Calculated results with some random noise added

approximate HSE06 gives a vacancy on the Zr site in HfZrO4 in Pc (an ordered alloy) (remark: v_Zr(0) can rearrange into a lower defect; the host may rearrange around v_Zr(0); the host may rearrange around v_Zr(-1); v_Zr can rearrange into a lower defect) a 0/-1 thermodynamic level below the CBM of 3.86 eV.